Properties predicted by machine learning for real and hypothetical materials:

At the ML-r2SCAN meta-GGA level, Ni/Si site exchange in NiSi (space group Pnma) (charge: 0) shows an E_f (close antisite pair) of 2.6 eV. At the ML-r2SCAN+rVV10 level, SrCa3Se4 (space group Amm2) shows an effective mass of electrons of 0.4 m_e. At the ML-r2SCAN meta-GGA level, non-crystalline IrCoSiB (atomic ratio Ir:Co:Si:B = 41:5:3:51) (remark: a learned potential made the glass; the modulus is about 15% above a fully relaxed glass's) shows an elastic modulus of 180 GPa. At the ML-HSE06 hybrid DFT level, KTlUSe3 (space group C2/c) shows a clamped-ion dielectric permittivity ε(∞) of 6.0. At the ML-r2SCAN+D4 level, ZrO(SeO3) (space group P212121) shows a static relative permittivity of 12. At the ML-r2SCAN meta-GGA level, non-crystalline Al–Hf–Zr–O (17.8 at.% Al, 12.7 at.% Hf, 5.8 at.% Zr and 63.7 at.% O) (remark: a learned potential made the glass) shows a DC dielectric constant of 15. According to ML-r2SCAN meta-GGA, Ac4LaPu2TaN10 (space group Immm) has a formation energy per atom of -1.4 eV per atom. According to ML-r2SCAN+rVV10, the single-layer WSe2/Ru(0001) interface has an energy per unit area to separate the interface into unrelaxed slabs of 1.3 J m-2. At the ML-r2SCAN with hybrid band edges level, amorphous Al2Ti2O7 on Si (remark: a learned potential made the glass; this method failed a lab check) shows an electron barrier height of 0.4 eV. At the ML-r2SCAN+rVV10 level, LiAgBi6Sb2S16 (space group C2/m) shows a formation energy per atom of -0.4 eV per atom. At the ML-r2SCAN meta-GGA level, the interface between Ca3Nb and a-ZrO2, interfacial oxygen 7 nm⁻² (remark: a learned potential made the glass; this method failed a lab check) shows an effective workfunction Φ_eff of 3.5 eV. At the ML-r2SCAN+rVV10 with HSE06 band edges level, Cmcm TlI(010) on P-3m1 Ge2As2Te5(0001) shows a valence band step from Ge2As2Te5 to TlI of -0.6 eV. At the ML-HSE06 hybrid DFT level, a N(Se) center in Zn2SeS (space group P3m1) (remark: further charges may be stable) shows a charge-state transition level (0/1-) referenced to the VBM of 0.1 eV. At the ML-r2SCAN meta-GGA level, the (100) surface of Zn4Mg3Ti3O13 (space group P-43n) shows a surface energy γ of 1.3 J m-2. According to ML-r2SCAN meta-GGA, Cr3Rh4Si (space group I4/mmm) has a predicted bandgap of 0.0 eV. According to ML-HSE06 + spin-orbit coupling, AlAs/In0.875Ga0.125P on InP(110) (remark: this method failed a lab check) has a valence band step from In0.875Ga0.125P to AlAs of 0.0 eV.